{"compound": "Ag2GeTe2S", "space_group": "Cmc21", "method": "ML-r2SCAN+rVV10 and r2SCAN", "magnitude of the hydrostatic piezoelectric strain constant [pC/N]": 3.0}
{"compound": "Sn3SiO5", "space_group": "Cc", "method": "ML-r²SCAN", "magnitude of the hydrostatic piezoelectric strain constant [pC/N]": 12.0}
{"compound": "W3Ca2O8", "space_group": "P63mc", "method": "ML-r2SCAN+U and HSE06", "magnitude of the hydrostatic piezoelectric strain constant [pC/N]": 1.3}
{"compound": "SnCr2Sr3O9", "space_group": "C2", "method": "ML-r2SCAN+U and HSE06", "magnitude of the hydrostatic piezoelectric strain constant [pC/N]": 2.5}
{"compound": "GaGd3S6", "space_group": "Cmc21", "method": "ML-r²SCAN", "magnitude of the hydrostatic piezoelectric strain constant [pC/N]": 0.9}
{"compound": "Mg4TeSe3", "space_group": "Pmm2", "method": "ML-r2SCAN+rVV10 and r2SCAN", "magnitude of the hydrostatic piezoelectric strain constant [pC/N]": 0.1}
{"compound": "Bi2CaRb3K2P", "space_group": "Cmc21", "method": "ML-r2SCAN+rVV10 and r2SCAN", "magnitude of the hydrostatic piezoelectric strain constant [pC/N]": 1.7}
{"compound": "WSeS", "space_group": "R3m", "method": "ML-r2SCAN+rVV10 and r2SCAN", "magnitude of the hydrostatic piezoelectric strain constant [pC/N]": 2.7}
{"compound": "Zn2SiTe4", "space_group": "I-42m", "method": "ML-r²SCAN", "magnitude of the hydrostatic piezoelectric strain constant [pC/N]": 0.0}
{"compound": "CrCo3O6", "space_group": "Cmc21", "method": "ML-r2SCAN+U and HSE06", "magnitude of the hydrostatic piezoelectric strain constant [pC/N]": 1.0}
{"compound": "Ho4Ca3O9", "space_group": "R32", "method": "ML-r²SCAN", "magnitude of the hydrostatic piezoelectric strain constant [pC/N]": 0.2}
{"compound": "MnMgSe2", "space_group": "R3m", "method": "ML-r2SCAN+rVV10 and r2SCAN", "magnitude of the hydrostatic piezoelectric strain constant [pC/N]": 0.3}
{"compound": "InGaSiSeS2", "space_group": "Cmc21", "method": "ML-r2SCAN+rVV10 and r2SCAN", "magnitude of the hydrostatic piezoelectric strain constant [pC/N]": 3.8}
{"compound": "Sr3Ni4SnS2O14", "space_group": "P2", "method": "ML-r2SCAN+U and HSE06", "magnitude of the hydrostatic piezoelectric strain constant [pC/N]": 2.2}
{"compound": "TcBrO3", "space_group": "R3c", "method": "ML-r²SCAN", "magnitude of the hydrostatic piezoelectric strain constant [pC/N]": 15.6}
{"compound": "Be2SiS4", "space_group": "I-42m", "method": "ML-r²SCAN", "magnitude of the hydrostatic piezoelectric strain constant [pC/N]": 0.1}
{"compound": "GaSe3", "space_group": "P1", "method": "ML-r2SCAN+rVV10 and r2SCAN", "magnitude of the hydrostatic piezoelectric strain constant [pC/N]": 13.4}
{"compound": "Cd4Zn8Te3S9", "space_group": "P-43m", "method": "ML-r2SCAN+rVV10 and r2SCAN", "magnitude of the hydrostatic piezoelectric strain constant [pC/N]": 0.1}
{"compound": "Ho4Ge3O12", "space_group": "I-43d", "method": "ML-r²SCAN", "magnitude of the hydrostatic piezoelectric strain constant [pC/N]": 0.0}
{"compound": "AlNaOS", "space_group": "Pmc21", "method": "ML-r²SCAN", "magnitude of the hydrostatic piezoelectric strain constant [pC/N]": 1.3}
{"compound": "MoSeO", "space_group": "R3m", "method": "ML-r2SCAN+rVV10 and r2SCAN", "magnitude of the hydrostatic piezoelectric strain constant [pC/N]": 5.1}
{"compound": "PtAu2BaSe2S2", "space_group": "C2", "method": "ML-r2SCAN+rVV10 and r2SCAN", "magnitude of the hydrostatic piezoelectric strain constant [pC/N]": 1.0}
{"compound": "GaBaSb", "space_group": "P3m1", "method": "ML-r2SCAN+rVV10 and r2SCAN", "magnitude of the hydrostatic piezoelectric strain constant [pC/N]": 6.1}
{"compound": "CaGe3Se4", "space_group": "Pm", "method": "ML-r2SCAN+rVV10 and r2SCAN", "magnitude of the hydrostatic piezoelectric strain constant [pC/N]": 13.1}